* CoV2F9 in C2: ML-r2SCAN+U plasma energy ħω_p 0.5 eV
* Ba2Pd6SnB in R-3m: ML-r²SCAN plasma energy ħω_p 2.9 eV